Estimates, from a fitted model

Columns: ML-estimated coefficient of thermal expansion [10⁻⁶/K]; ML-estimated bulk modulus [GPa]; ML-estimated melting point T_m [K]; ML-estimated volume per atom [Å³ per atom]
Ti0.6Nb0.4 is 9, 120, 1761, 17.70
CoBi6 is 19, 40, 552, 29.1
Zr(TeO4)2 is 4.9, 130, 1508, 12.31
MnCo1.74Fe0.26O4 [Fd-3m, No. 227] is 11, 180, 1677, 10.08
CaMoS4 is 15, 43, 1271, 23.3
Mg0.2LaCr0.8O3 is 9, 180, 2499, 11.77
SiH4 is 33, 3.5, 104, 13.79
Al2TeO6 is 5.3, 230, 1813, 9.53
Ca4.92Nd0.08P3O12F [P63/m, No. 176] is 13, 100, 1932, 12.51
Sn24H12 is 21, 30, 427, 22.0
Si2BNb6 is 7.9, 210, 2641, 15.49
NdTi0.96Sn0.04O4 is 9, 170, 1961, 12.43
LaMoGe3 is 12, 100, 1573, 19.47
ZrRb2Te3 is 27, 16, 1168, 39.8
BaY2Ge3O10 is 6.0, 100, 1748, 14.42
Co4Fe8.25Al2.75 is 11, 160, 1585, 11.83